Calculated results with some random noise added

HfSiO4, N(O) diffusing via V(O), q = -1, zircon-type
functional: approximate r2SCAN
remark: At the highest saddle the closed shell isn't the lowest electronic state
rate-limiting migration barrier (along [0 1 0]): 3.97 eV

C (Fd-3m), As on interstitial sites [+1], diamond-cubic, unpaired electrons: 2
functional: approximate HSE06
remark: If the spin changes on the way, to 0 unpaired electrons, the barrier in r2SCAN could be as low as 7.98 eV; If the spin changes on the way, to 0 unpaired electrons, the barrier in HSE06 could be as low as 7.86 eV
rate-limiting migration barrier (in all three dimensions): 8.64 eV

ZnTe (F-43m), interstitial Fe diffusion, zinc-blende, charge 0, unpaired electrons: 2
functional: approximate r2SCAN
remark: The search reached its limit of time before it had tried every likely hop, so a lower path is likelier than usual; By HSE06's final energies the form with 4 unpaired electrons is 0.06 eV lower, but its own barrier failed a test
kinetic barrier to long-range diffusion (in all three dimensions): 0.93 eV

Sc2O3 (Ia-3), mobile interstitial Ti with charge +4, bixbyite
functional: approximate r2SCAN
remark: r2SCAN's barrier changed by -0.44 eV from the smaller supercell to the larger, so it may not be converged in the cell's size; In r2SCAN a form with the displaced host atom further from the guest, or the host further rearranged, lies up to 0.1 eV below the lowest compact form
long-range migration barrier (in all three dimensions): 1.52 eV

anatase TiO2, interstitially diffusing Mg, q = +2
functional: approximate r2SCAN
hopping barrier for long-range diffusion (in all three dimensions): 0.34 eV

NiSi2 (Fm-3m), vanadium–vacancy pair moving on the Ni sublattice, fluorite-type
functional: approximate r2SCAN
remark: The search reached its limit of time before it had tried every likely hop, so a lower path is likelier than usual; The final single points moved r2SCAN's barrier by +0.37 eV, so it depends on the k-points, or on which electronic state a run finds; In r2SCAN the search met a form with two or more host atoms on other elements' sites, 2.4 eV under the path's top
migration barrier in all three dimensions: 3.27 eV

SnO2 (P42/mnm), Ru migration by the interstitial mechanism, rutile, charge +2
functional: approximate r2SCAN
remark: At the highest saddle the closed shell isn't the lowest electronic state; If the spin changes on the way, to 2 unpaired electrons, the barrier in r2SCAN could be as low as 1.88 eV
migration barrier (in all three dimensions): 2.37 eV

GaSb (F-43m), Hf_i in charge state +1, zinc-blende, unpaired electrons: 3
functional: approximate r2SCAN
remark: If the spin changes on the way, to 1 unpaired electrons, the barrier in r2SCAN could be as low as 1.19 eV
migration barrier (in all three dimensions): 1.67 eV

GaP, +2 state of interstitial Be, zinc-blende
functional: approximate r2SCAN
migration energy (in all three dimensions): 0.99 eV

BeO, diffusing Cl interstitials, q = -1, wurtzite
functional: approximate r2SCAN
migration barrier (in all three dimensions): 2.09 eV

Al2O3 (C2/m), interstitial Ag atom [+1], θ-phase
functional: approximate r2SCAN
remark: The lowest form's or the saddle's largest moves, in the smaller cell and then in HSE06, add up to over 0.8 Å, so HSE06's value is less sure
energy barrier for diffusion (excluding formation) (along [0 1 0]): 0.22 eV